{"formula": "trigonal Y3N2", "sg": "P-3m1", "xc": "ML-r2SCAN", "phonon-limited resistivity at 300 K [μΩ cm]": 24.1}
{"formula": "tetragonal TiVMo2Ru", "sg": "I4/mmm", "xc": "ML-r2SCAN", "phonon-limited resistivity at 300 K [μΩ cm]": 8.4}
{"formula": "Sr3Sn3Se4", "sg": "I4/mmm", "xc": "ML-r2SCAN", "phonon-limited resistivity at 300 K [μΩ cm]": 50}
{"formula": "TbBr2", "sg": "I4/mmm", "xc": "ML-r2SCAN", "phonon-limited resistivity at 300 K [μΩ cm]": 78}
{"formula": "tetragonal SrMnNiGe2", "sg": "I-4m2", "xc": "ML-PBEsol", "phonon-limited resistivity at 300 K [μΩ cm]": 53}
{"formula": "Y3PtAl3Ge2", "sg": "P-62m", "xc": "ML-r2SCAN", "phonon-limited resistivity at 300 K [μΩ cm]": 53}
{"formula": "monoclinic HfNi3Si2", "sg": "C2/m", "xc": "ML-PBEsol", "phonon-limited resistivity at 300 K [μΩ cm]": 49}
{"formula": "monoclinic Sr2CaSn2C2", "sg": "P21/m", "xc": "ML-r2SCAN", "phonon-limited resistivity at 300 K [μΩ cm]": 33.3}
{"formula": "trigonal Ni2AuSb6", "sg": "P-31m", "xc": "ML-PBEsol + SOC", "phonon-limited resistivity at 300 K [μΩ cm]": 23.4}
{"formula": "hexagonal Ba5Al5Pb", "sg": "P-6m2", "xc": "ML-PBEsol + SOC", "phonon-limited resistivity at 300 K [μΩ cm]": 85}
{"formula": "monoclinic Ba4Pt5Cd", "sg": "C2/m", "xc": "ML-PBEsol", "phonon-limited resistivity at 300 K [μΩ cm]": 34.5}
{"formula": "tetragonal Er2Pd3Ga", "sg": "P4/mmm", "xc": "ML-r2SCAN", "phonon-limited resistivity at 300 K [μΩ cm]": 23.0}
{"formula": "orthorhombic As7N", "sg": "Cmce", "xc": "ML-PBEsol + SOC", "phonon-limited resistivity at 300 K [μΩ cm]": 49}
{"formula": "hexagonal ScNiGe", "sg": "P-62m", "xc": "ML-r2SCAN", "phonon-limited resistivity at 300 K [μΩ cm]": 35.0}
{"formula": "rhombohedral InFe3IrRh9", "sg": "R-3m", "xc": "ML-PBEsol", "phonon-limited resistivity at 300 K [μΩ cm]": 32.6}
{"formula": "BaMn2Fe7Pd3Ru2", "sg": "I-42m", "xc": "ML-r2SCAN", "phonon-limited resistivity at 300 K [μΩ cm]": 55}